Approximate values from a learned model for real and hypothetical materials (not first-principles results)

We ran ML-r²SCAN on BaYB12 [P4/mmm] and found that its bulk elastic modulus is 165 GPa.
We ran ML-r²SCAN on LiY2Mg2AlB12 [Pnma] and found that its bulk elastic modulus is 164 GPa.